Estimates, from a fitted model

fwiw the ML-estimated elastic modulus of Al4BaO7 is 126 GPa
fwiw the ML-estimated elastic modulus of Al0.8Co6.27Ni0.05W0.88 is 266 GPa